Estimates for ideal, clean interfaces

the cubic CoGa(110)/tetragonal TiAlN2(001) [rock salt (100)] interface was studied in ML-estimated r2SCAN+rVV10, where its work per unit area to separate the interface into two free surfaces equals 2.61 J/m².

Within ML-estimated r2SCAN+rVV10, the tetragonal CoPt(001)/orthorhombic ScGe(001) interface is found to have a work per unit area to separate the interface into two free surfaces of 3.52 J/m².

Within ML-estimated r2SCAN+rVV10, the CsCl-type HoRh(100)/CaCu5-type YCo5(10-10) interface is found to have a work per unit area to separate the interface into two free surfaces of 4.16 J/m².

the tetragonal ZrAl3(001)/rhombohedral Bi4Te3(10-11) interface was studied in ML-estimated r2SCAN+rVV10 (remark: this method failed a lab check: work of separation), where its work per unit area to separate the interface into two free surfaces equals 1.49 J/m².

P-31c Ti6O(0001) on Fm-3m Rb2Se(111) was studied in ML-estimated r2SCAN+rVV10 (remark: this method failed a lab check: work of separation), where its work per unit area to separate the interface into two free surfaces equals 0.72 J/m².

Ibam SiS2(010) on Pm-3m RbAu(100) was studied in ML-estimated r2SCAN+rVV10, where its work per unit area to separate the interface into two free surfaces equals 0.31 J/m².

Within ML-estimated r2SCAN+rVV10, the orthorhombic TiGe2(010)/hexagonal SrAgP(0001) interface (remark: this method failed a lab check: work of separation) is found to have a work per unit area to separate the interface into two free surfaces of 1.75 J/m².

Within ML-estimated r2SCAN+rVV10, the bct In(001)/tetragonal AgTcO4(001) interface (remark: this method failed a lab check: work of separation) is found to have a work per unit area to separate the interface into two free surfaces of 0.7 J/m².

Within ML-estimated r2SCAN+rVV10, the tetragonal TaRu(110)/monoclinic Nb2Se3(10-1) interface is found to have a work per unit area to separate the interface into two free surfaces of 1.88 J/m².

the MAX-phase V2GaC(0001)/chalcopyrite CuAlTe2(001) interface was studied in ML-estimated r2SCAN+rVV10 (remark: this method failed a lab check: work of separation), where its work per unit area to separate the interface into two free surfaces equals 2.62 J/m².

Within ML-estimated r2SCAN+rVV10, the 3C-Ag(100)/monoclinic TaS3(10-2) interface is found to have a work per unit area to separate the interface into two free surfaces of 0.59 J/m².

the trigonal TiSe2(0001)/hexagonal GaN(0001)A interface was studied in ML-estimated r2SCAN+rVV10 (remark: this method failed a lab check: work of separation), where its work per unit area to separate the interface into two free surfaces equals 1.38 J/m².

Within ML-estimated r2SCAN+rVV10, the hexagonal NbAu2(10-10)/hexagonal close-packed Os(10-11) interface is found to have a work per unit area to separate the interface into two free surfaces of 5.79 J/m².

Imm2 Cu2SnTe3(101) on Im-3m Mo(111) was studied in ML-estimated r2SCAN+rVV10, where its work per unit area to separate the interface into two free surfaces equals 2.9 J/m².

the V-terminated SrVO3(001) (cubic perovskite structure)–Pb(001) interface was studied in ML-estimated r2SCAN+rVV10 (remark: this method has passed no lab check, and failed one on pairs that react), where its reversible work per unit area to separate the interface into two free surfaces equals 0.59 J/m².

P63/mmc Dy(10-11) on P63/mmc La(0001) was studied in ML-estimated r2SCAN+rVV10, where its work per unit area to separate the interface into two free surfaces equals 1.88 J/m².

the tetragonal YSi2(101)/trigonal SrMg2As2(0001) interface was studied in ML-estimated r2SCAN+rVV10 (remark: this method failed a lab check: work of separation), where its work per unit area to separate the interface into two free surfaces equals 1.13 J/m².

Within ML-estimated r2SCAN+rVV10, the NbO(110) (niobium monoxide structure)–La(001) interface (remark: this method has passed no lab check, and failed one on pairs that react) is found to have a reversible work per unit area to separate the interface into two free surfaces of 3.03 J/m².

the monoclinic Ta2Te3(20-1)/Cu3Au-type VIr3(100) interface was studied in ML-estimated r2SCAN+rVV10, where its work per unit area to separate the interface into two free surfaces equals 1.84 J/m².

Within ML-estimated r2SCAN+rVV10, the hexagonal Co(0001)/hexagonal ZnS(0001)B interface (remark: this method failed a lab check: work of separation) is found to have a work per unit area to separate the interface into two free surfaces of 2.1 J/m².

Within ML-estimated r2SCAN+rVV10, the tetragonal Nb5Ge3(211)/rhombohedral Ca2PI(0001) interface (remark: this method failed a lab check: work of separation) is found to have a work per unit area to separate the interface into two free surfaces of 0.73 J/m².

Within ML-estimated r2SCAN+rVV10, the monoclinic Nb2O5(001)/rhombohedral RbSmO2(0001) interface is found to have a work per unit area to separate the interface into two free surfaces of 0.5 J/m².

Within ML-estimated r2SCAN+rVV10, P42/mnm Ti2N(111) on P63/mmc Zn(0001) is found to have a work per unit area to separate the interface into two free surfaces of 2.49 J/m².

the body-centered cubic Ta(110)/hexagonal Hf5Ge3(10-11) interface was studied in ML-estimated r2SCAN+rVV10, where its work per unit area to separate the interface into two free surfaces equals 3.81 J/m².

Within ML-estimated r2SCAN+rVV10, P63/mmc V2AlC(0001) on P4/mbm Hf3Si2(100) is found to have a work per unit area to separate the interface into two free surfaces of 4.16 J/m².

Within ML-estimated r2SCAN+rVV10, P63/mmc Mg(0001) on I4/mcm CuAl2(110) is found to have a work per unit area to separate the interface into two free surfaces of 1.68 J/m².

the hexagonal Hf2S(0001)/B1 MgO(100) interface was studied in ML-estimated r2SCAN+rVV10 (remark: this method failed a lab check: work of separation), where its work per unit area to separate the interface into two free surfaces equals 1.32 J/m².

Within ML-estimated r2SCAN+rVV10, the zircon-type ThSiO4(100)/trigonal HfS2(0001) interface is found to have a work per unit area to separate the interface into two free surfaces of 0.41 J/m².

Within ML-estimated r2SCAN+rVV10, the tetragonal ZrS(001)/tetragonal FePt(101) interface is found to have a work per unit area to separate the interface into two free surfaces of 1.46 J/m².

Within ML-estimated r2SCAN+rVV10, the cubic YZn(110)/cubic Ir3Ge7(110) interface is found to have a work per unit area to separate the interface into two free surfaces of 2.95 J/m².

the tetragonal V3B2(201)/cubic GaAs(110) interface was studied in ML-estimated r2SCAN+rVV10 (remark: this method failed a lab check: work of separation), where its work per unit area to separate the interface into two free surfaces equals 2.33 J/m².

Within ML-estimated r2SCAN+rVV10, the hexagonal LaGa2(0001)/hexagonal Si3N4(0001) interface (remark: this method failed a lab check: work of separation) is found to have a work per unit area to separate the interface into two free surfaces of 3.33 J/m².